silica with a crystalline W3Mn overlayer; ML-r²SCAN (remark: a learned potential made the glass; this method failed a lab check); effective work function of the metal on the dielectric 4.36 eV
hafnium oxide with a Ti3Mn overlayer; ML-r²SCAN (remark: a learned potential made the glass; this method failed a lab check); effective work function of the metal on the dielectric 3.54 eV
alumina with a Bi3Ni overlayer; ML-r²SCAN (remark: a learned potential made the glass; this method failed a lab check); effective work function of the metal on the dielectric 4.34 eV
crystalline Zr3AlC4 on amorphous Al2O3; ML-r²SCAN (remark: a learned potential made the glass; this method failed a lab check); effective work function of the metal on the dielectric 3.54 eV
zirconia with a crystalline Au3Ti overlayer, with 7 O/nm² at the interface; ML-r²SCAN (remark: a learned potential made the glass; this method failed a lab check); effective work function of the metal on the dielectric 4.90 eV
zirconia with a largely disordered Sr3Nb overlayer; ML-r²SCAN (remark: a learned potential made the glass; this method failed a lab check); effective work function of the metal on the dielectric 3.49 eV
silica with a Pt3Be overlayer; ML-r²SCAN (remark: a learned potential made the glass; this method failed a lab check); effective work function of the metal on the dielectric 5.00 eV
hafnium oxide with a crystalline Nb3W overlayer; ML-r²SCAN (remark: a learned potential made the glass; this method failed a lab check); effective work function of the metal on the dielectric 3.80 eV
zirconia with a Nb3Cu overlayer; ML-r²SCAN (remark: a learned potential made the glass; this method failed a lab check); effective work function of the metal on the dielectric 3.95 eV
zirconia with a SnTl overlayer; ML-r²SCAN (remark: a learned potential made the glass; this method failed a lab check); effective work function of the metal on the dielectric 4.07 eV
HfPb on amorphous HfSiO4; ML-r²SCAN (remark: a learned potential made the glass; this method failed a lab check); effective work function of the metal on the dielectric 4.24 eV
BaMn on amorphous ZrO2 with 7 O/nm² between them; ML-r²SCAN (remark: a learned potential made the glass; this method failed a lab check); effective work function of the metal on the dielectric 3.54 eV
alumina with an Au3Sc overlayer, with 4.5 O/nm² at the interface; ML-r²SCAN (remark: a learned potential made the glass; this method failed a lab check); effective work function of the metal on the dielectric 5.04 eV
AgZr on amorphous HfSiO4 with 7 O/nm² between them; ML-r²SCAN (remark: a learned potential made the glass; this method failed a lab check); effective work function of the metal on the dielectric 4.20 eV
largely disordered HfPt on amorphous Al2O3; ML-r²SCAN (remark: a learned potential made the glass; this method failed a lab check); effective work function of the metal on the dielectric 3.80 eV
alumina with a largely disordered Mo3Zr overlayer; ML-r²SCAN (remark: a learned potential made the glass; this method failed a lab check); effective work function of the metal on the dielectric 3.89 eV